Properties predicted by machine learning for possibly hypothetical materials (not calculations).

Calculations on ordered Bi₂Te₁.₅Se₁.₅ (R3m, No. 160) with ML-r2SCAN+rVV10 yield a compression modulus of 31.9 GPa.
Calculations on U2NiAgS5 (Pnma) with ML-DFT-r2SCAN yield a low-frequency dielectric constant of 23.6.
With ML-r2SCAN+rVV10 with HSE06 band edges, we obtain for monolayer ZrSe2 on 1T-TaSe2 (remark: this method failed a lab check) an electron injection barrier of 0.26 eV.
Calculations on Zr30Mo6W3N41 (P-31m) with ML-DFT-PBEsol yield a compression modulus of 273 GPa.